Surrogate-model predictions

Crystal & Symmetry & Case & Functional & Remark & Result \\
\hline
Si & - & N–Lu complex (N$_{\mathrm{Si}}$–Lu$_{\mathrm{Si}}$) & estimated HSE06 & - & binding energy (positive if they attract) (Lu_Si(0) + N_Si(+1) → Lu_Si–N_Si(+1)) 1.83 eV \\
SiC & P63mc & I migration by the interstitial mechanism, 4H, charge +1 & estimated r2SCAN & - & migration barrier 1.88 eV \\
monoclinic HfO2 & P21/c & interstitial H next to interstitial Hf & ML-estimated HSE06 & shallow levels aren't counted & transition level above valence band (+1/0) 4.79 eV \\
Ge & - & Si$_{\mathrm{i}}$ diffusion, net charge 0 & estimated r2SCAN & - & migration barrier 0.56 eV \\
sinoite (Si$_2$N$_2$O) & - & O–B complex (O$_{\mathrm{N}}$–B$_{\mathrm{Si}}$) & ML-HSE06 & shallow levels aren't counted & transition level above valence band (0/-2) 6 eV \\
HfZrO4 & Pc & F on O's site next to interstitial N, an ordered alloy & ML-predicted HSE06 & shallow levels aren't counted & transition level above valence band (+4/+3) 1.1 eV \\
bixbyite In2O3 & Ia-3 & Ni on In's site next to S on O's site & surrogate HSE06 & - & binding energy (positive if they attract) (Ni_In(-1) + S_O(+2) → Ni_In–S_O(+1)) 1.93 eV \\
GaP & F-43m & Re migration by the vacancy mechanism, zinc-blende, on Ga's site, paired with a vacancy of Ga, charge +1 & estimated HSE06 & - & migration barrier 2.53 eV \\
monoclinic ZrO$_2$ & - & Te$_{\mathrm{i}}$ diffusion, net charge +6 & surrogate HSE06 & - & migration barrier 2.73 eV \\
θ-Al$_2$O$_3$ & No. 12 & Cr–vacancy complex (Cr$_{\mathrm{i}}$–V$_{\mathrm{O}}$) & estimated HSE06 & shallow levels aren't counted & transition level above valence band (+5/+4) 0.3 eV \\
fluorite CaF$_2$ & - & Zr–Mg complex (Zr$_{\mathrm{Ca}}$–Mg$_{\mathrm{Ca}}$) & ML-predicted HSE06 & - & binding energy (positive if they attract) (Mg_Ca(0) + Zr_Ca(-1) → Mg_Ca–Zr_Ca(-1)) 0.35 eV \\
β-Ga$_2$O$_3$ & - & Sc–S complex (Sc$_{\mathrm{Ga}}$–S$_{\mathrm{O}}$) & surrogate HSE06 & shallow levels aren't counted & transition level above valence band (+5/+4) 0.51 eV \\
zinc-blende GaAs & F-43m & interstitial C next to interstitial Li & surrogate HSE06 & - & binding energy (positive if they attract) (C_i(0) + Li_i(+1) → C_i–Li_i(+1)) 0.49 eV \\
cubic BN & - & O–Nb complex (O$_{\mathrm{i}}$–Nb$_{\mathrm{B}}$) & ML-HSE06 & - & binding energy (positive if they attract) (Nb_B(+1) + O_i(0) → Nb_B–O_i(+1)) 1.36 eV \\
β-Si3N4 & P63/m & Sn on Si's site next to Zn on Si's site & estimated HSE06 & - & binding energy (positive if they attract) (Sn_Si(-2) + Zn_Si(-2) → Sn_Si–Zn_Si(-4)) -1.47 eV \\
2H-WS2 & P63/mmc & Mg on W's site next to Re on W's site & ML-predicted HSE06 & - & binding energy (positive if they attract) (Fermi level at the conduction band's bottom) 1.03 eV \\
hexagonal La$_2$O$_3$ & - & Mn–Si complex (Mn$_{\mathrm{i}}$–Si$_{\mathrm{La}}$) & estimated HSE06 & shallow levels aren't counted & transition level below conduction band (+1/0) 1.32 eV \\
bulk 2H-WSe$_2$ & - & Ni$_{\mathrm{i}}$ diffusion, singly positive & ML-predicted HSE06 & - & migration barrier 0.82 eV \\
MgO (magnesium oxide) & - & Cl–Na complex (Cl$_{\mathrm{i}}$–Na$_{\mathrm{Mg}}$) & ML-HSE06 & - & binding energy (positive if they attract) (Na_Mg(-1) + Cl_i(+1) → Na_Mg–Cl_i(0)) 0.82 eV \\
CoSi2 & Fm-3m & Sc migration by the vacancy mechanism, fluorite-type, on Co's site, paired with a vacancy of Co & ML-r2SCAN & - & migration barrier 2.6 eV \\
AlN (aluminum nitride) & - & Li–Cr complex (Li$_{\mathrm{i}}$–Cr$_{\mathrm{i}}$) & ML-HSE06 & - & binding energy (positive if they attract) (Fermi level at mid-gap) -0.28 eV \\
cubic Y2O3 & Ia-3 & interstitial Ni next to interstitial O & ML-HSE06 & - & binding energy (positive if they attract) (between neutral defects) 2.6 eV \\
HfSiO4 & I41/amd & La on Si's site next to interstitial Co & ML-predicted HSE06 & - & binding energy (positive if they attract) (Fermi level at mid-gap) 0.77 eV \\
zinc-blende SiGe & - & Sn–Mn complex (Sn$_{\mathrm{Ge}}$–Mn$_{\mathrm{Si}}$), an ordered alloy & ML-predicted HSE06 & - & binding energy (positive if they attract) (Mn_Si(+1) + Sn_Ge(0) → Mn_Si–Sn_Ge(+1)) 0.24 eV \\